# Approximate values from a learned model for real and hypothetical materials (not simulated directly)

| Compound | Symmetry | Method | Result |
|---|---|---|---|
| LaMnPtBi2 | I-4m2 | ML-r²SCAN | elastic constant C66 19.7 GPa |
| BaNi2Ga2 | P4/mbm | ML-r²SCAN | imaginary part of the interband dielectric function at 2 eV 15.5 |